Estimated by a model fitted to DFT

## Y2BiO2 (101) (I4/mmm)/molybdenum dioxide (100) (P42/mnm) stack
surrogate r2SCAN+rVV10 results
ideal work of separation: 1.5 J/m²

## PtCoO2 (01-12) (R-3m)/barium ditelluride (101) (I4/mcm) stack
surrogate r2SCAN+rVV10 results
remark: this method failed a lab check: work of separation
ideal work of separation: 1.6 J/m²

## Pm-3m FeRh(100) on 6H SiC(10-10)
surrogate r2SCAN+rVV10 results
remark: this method failed a lab check: work of separation
ideal work of separation: 4.6 J/m²

## yttrium disilicide (11-20) (P6/mmm)/molybdenum (110) (Im-3m) stack
surrogate r2SCAN+rVV10 results
ideal work of separation: 3.4 J/m²

## diiron boride (001) (I4/mcm)/LuIr2 (110) (Fd-3m) stack
surrogate r2SCAN+rVV10 results
ideal work of separation: 4.8 J/m²

## gadolinium aluminate (001) (Pnma)/copper germanium sulfide (010) (Cc) stack
surrogate r2SCAN+rVV10 results
ideal work of separation: 1.3 J/m²

## scandium monogermanide (010) (Cmcm)/TaRu (110) (P4/mmm) stack
surrogate r2SCAN+rVV10 results
ideal work of separation: 3 J/m²

## tantalum monoboride (001) (Cmcm)/tantalum diarsenide (10-1) (C2/m) stack
surrogate r2SCAN+rVV10 results
ideal work of separation: 2.8 J/m²

## YPd3 (100) (Pm-3m)/iron diselenide (101) (Pnnm) stack
surrogate r2SCAN+rVV10 results
remark: this method failed a lab check: work of separation
ideal work of separation: 2.3 J/m²

## P42/mnm MoO2(101) on Fd-3m HfMo2(110)
surrogate r2SCAN+rVV10 results
ideal work of separation: 4.1 J/m²

## Cu6Sn5 (001) (C2/c)/diyttrium carbide (10-14) (R-3m) stack
surrogate r2SCAN+rVV10 results
ideal work of separation: 2.3 J/m²

## I4/mmm NbPd3(112) on I41/amd Sn(100)
surrogate r2SCAN+rVV10 results
ideal work of separation: 2.6 J/m²

## P-6m2 WC(10-11) on Pbca ZnAs(100)
surrogate r2SCAN+rVV10 results
remark: this method failed a lab check: work of separation
ideal work of separation: 2.4 J/m²

## lithium iodide (100) (Fm-3m)/barium zinc oxysulfide (010) (Cmcm) stack
surrogate r2SCAN+rVV10 results
ideal work of separation: 0.4 J/m²

## LaCd (111) (Pm-3m)/scandium monosilicide (001) (Cmcm) stack
surrogate r2SCAN+rVV10 results
ideal work of separation: 1.9 J/m²

## chrome carbide (001) (Pnma)/AlInP2 (001) (P-4m2) [zincblende (100)] stack
surrogate r2SCAN+rVV10 results
remark: this method failed a lab check: work of separation
ideal work of separation: 2.9 J/m²

## MgPd (110) (Pm-3m)/BiGaO3 (001) (Pcca) stack
surrogate r2SCAN+rVV10 results
remark: this method failed a lab check: work of separation
ideal work of separation: 1.4 J/m²

## strontium pyroborate (001) (P21/c)/HgCdO2 (11-1) (C2/m) stack
surrogate r2SCAN+rVV10 results
ideal work of separation: 0.8 J/m²

## Ba2ZrO4 (001) (I4/mmm)/strontium chloride (111) (Fm-3m) stack
surrogate r2SCAN+rVV10 results
ideal work of separation: 0.3 J/m²

## Pm-3m LuPd(110) on Pnma ThSe2(001)
surrogate r2SCAN+rVV10 results
remark: this method failed a lab check: work of separation
ideal work of separation: 1.6 J/m²

## Fe3Al2Si4 (010) (Cmcm)/thorium mononitride (110) (Fm-3m) stack
surrogate r2SCAN+rVV10 results
ideal work of separation: 2.8 J/m²

## trivanadium silicide (110) (Pm-3n)/titanium aluminide (110) (P4/mmm) stack
surrogate r2SCAN+rVV10 results
ideal work of separation: 3.8 J/m²

## Ba3SnO (111) (Pm-3m)/dihafnium sulfide (0001) (P63/mmc) stack
surrogate r2SCAN+rVV10 results
ideal work of separation: 2.2 J/m²

## sodium (110)/Sr-terminated cubic perovskite-type strontium molybdate(IV) (001)
surrogate r2SCAN+rVV10 results
remark: this method has passed no lab check, and failed one on pairs that react
ideal work of separation: 0.6 J/m²